# Approximate values from a learned model for materials that may not exist

[ML-DFT-r2SCAN] trigonal Ti4VSi3 (No. 162), point defect Vac_Ti^×, at the Ti-rich extreme: change in total magnetic moment = 0.00 μB
[ML-DFT-r2SCAN] tetragonal Ta5W4Pt (No. 123): interband imaginary permittivity ε″ at 2 eV = 23.1